All results below come from a machine-learned surrogate that estimates what the named method would give; none is a calculation or measurement. Some random noise has been added.

ML-predicted r²SCAN+rVV10 puts the relaxed adhesion energy (work per area to split the interface, minimized over which surface keeps the impurity) for Pt (111) on O-terminated PtCoO2 (0001) with hydrogen at a coverage of 0.57 ML trapped beneath the film (remark: this method has passed no lab check, and failed one on pairs that react) at about 1.33 J m-2.
According to ML-predicted r2SCAN, the best-site segregation energy for interstitial chlorine at the interface of Si (001) with an overlayer of amorphous Ga2O3 (remark: an idealized interface; a learned potential made the glass) equals about -2.7 eV.
The ML-predicted r²SCAN+rVV10 value of the relaxed work of separation (cost per unit area of detaching the film, with the impurity on the more favourable face) for Os (0001) on Pd2Si (11-21) with nitrogen at an areal density of 5.6 nm^-2 where the two meet (remark: this method has passed no lab check, and failed one on pairs that react) is about 2.3 J m-2.
The relaxed separation work obtained with ML-predicted r2SCAN for Mo (110) on baddeleyite-type HfO2 (111) with 2.1 hydrogen atoms per square nanometre between them (remark: not checked against measurements) is 0.8 J m-2.
For the Ta (110)/Ti-terminated Ti2AlN (0001) interface after the addition of 11.8 atoms/nm² of boron (remark: not checked against measurements), the ML-predicted r2SCAN interfacial work of separation is 5.46 J m-2.
The ML-predicted HSE06 complex binding energy (neutral defects, positive means attraction) for tungsten in an interstitial position complexed with boron in an interstitial position (W$_{i}$–B$_{i}$) in C-type scandium oxide is about 1.0 eV.
Note on the interface between Ag (001) and MgF2 (100) containing 1 ML of zirconium (remark: not checked against measurements): relaxed separation work (lower of the values for leaving the impurity on the film or on the substrate) with ML-predicted r2SCAN is 0.9 J m-2.
Here the bulk-to-interface transfer energy (dopant energy at the best interface site minus that in the semiconductor) for amorphous Sc0.9Al0.1O1.5 on Si (001) with palladium at an interstitial site at the interface (remark: an idealized interface; a learned potential made the glass) is given by ML-predicted r2SCAN as about 0.59 eV.
